Source of all values: a machine-learned model estimating the named method's output, not calculations or measurements. Some random noise has been added.

In the ML-HSE06 description of bixbyite Sc2O3 containing one Cr atom in an interstitial position and an interstitial Ni atom as nearest neighbours, the complex binding energy (sum of the two neutral formation energies minus that of the neutral pair) is about 0.9 eV.
Note on the F_i defect next to Te substituting for Ge in germanium: binding energy (neutral pair relative to its separate neutral parts, positive if bound) with ML-HSE06 is 1.53 eV.
ML-HSE06 predicts the neutral-pair binding energy (positive when the pair is more stable than its separate neutral parts) for one vanadium atom in an interstitial position trapped at a vacant Al site in zinc-blende AlAs to be 4.8 eV.
Estimated neutral-pair binding energy for a defect pair in Si with a single Ni interstitial next to Mo at a site normally held by Si (ML-HSE06): 1.4 eV.
For a system consisting of W(110) on rhombohedral perovskite-type LaAlO3(11-20) with N at an areal density of 9.9 nm^-2 trapped beneath the film (remark: this method failed a lab check: a work of adhesion's change between two substrates), the ML-r2SCAN+rVV10 interfacial work of separation is 1.2 J/m².
ML-HSE06 pair binding energy (neutral charge states, negative if unbound) for germanium containing substitutional In and a substitutional As atom as nearest neighbours: about 1.5 eV.
Within ML-r2SCAN, the interfacial segregation energy (energy at the preferred interface site, taking the semiconductor interior as zero) for the Ru_i defect at the interface of PtGe on Si(111) (remark: an idealized interface) comes to -1.9 eV.
Estimated neutral binding energy (referenced to the two isolated neutral defects, positive if pairing is favoured) for SiGe containing the Y_Ge substitutional defect and one F atom in place of a host Si atom as nearest neighbours (ML-HSE06): 3.8 eV.
Result for interstitial Au at the interface of amorphous In0.8Nb0.2O1.7 on Si(001) (remark: an idealized interface; a learned potential made the glass), ML-r2SCAN level, dopant segregation energy: -2.3 eV.
Next is vanadium at an interstitial site and C at a site normally held by S side by side in bulk 2H-WS2 (remark: all defects neutral), where ML-HSE06 puts the pair binding energy at 3.0 eV.
The ML-r2SCAN data give the segregation energy (final minus initial energy as the dopant leaves the semiconductor interior for the best interface site) for Bi substituting for Si at an interface site in the Pt3In/Si(110) stack (remark: an idealized interface) as about -1.31 eV.
For the impurity-modified work of separation of the Co(0001)/HfO2(001) (tetragonal zirconia structure) boundary decorated with 3.9e14 atoms/cm² of F (remark: not checked against measurements), ML-r2SCAN yields 1.4 J/m2.
The ML-HSE06 number for the neutral-state binding energy of an added Pt atom on top of the layer in the first coordination shell of Mn at a site normally held by Te in monolayer MoTe2 is 2.44 eV.
